Machine-learning estimates, not calculations

Calculations on Fm-3m Rh(100) covered by Cmc2_1 WP2(010) with ML-r2SCAN+rVV10 yield a work of separation of 4.19 J/m². Calculations on Pm-3n Mo3Si(100) covered by P6_3/m Nb3Se4(11-20) with ML-r2SCAN+rVV10 yield a work of separation of 1.94 J/m².